compound & symmetry & case & method & remark & result \\
\hline
tetragonal WMn₃Pt₁₂ & P4/mmm, tetragonal & - & ML-r2SCAN meta-GGA & - & absolute spin polarisation at the Fermi level 10.5 % \\
monoclinic ordered Ga₀.₇₅Al₀.₂₅N & Cm, monoclinic & C substituting for N (CN) & ML-HSE06 hybrid DFT & further charges may be stable & Ec − ε(0/-) 2.65 eV \\
tetragonal ScZrTaO₆ & P4₂nm, tetragonal & temperature: 300 K & ML-r2SCAN meta-GGA & - & median speed of heat-carrying phonons 3.39 km s⁻¹ \\
trigonal Tm₃Mn₁₀V₂Sn₃O₂₈ & P3₂21, trigonal & - & ML-r2SCAN+U & - & mh* (ab plane) 11.2 m_0 \\
CaLa2Pt2 & P4/mbm & - & ML-r2SCAN meta-GGA & - & cohesive energy per atom with spin-orbit coupling (SOC) 5.04 eV atom⁻¹ \\
cubic ordered In₀.₇₅Al₀.₂₅P & P4̄3m, cubic & - & ML-r2SCAN+rVV10 and r2SCAN & - & ⟨ħω_LO⟩ 43.2 meV \\
orthorhombic Pb₆O₁₁ & Pmm2, orthorhombic & - & ML-r2SCAN meta-GGA & - & band strength A of the most intense IR absorption 2268 km/mol \\
HfTaP2 & P63/mmc & - & ML-r2SCAN meta-GGA & - & dip reflectivity R_dip 43.3 % \\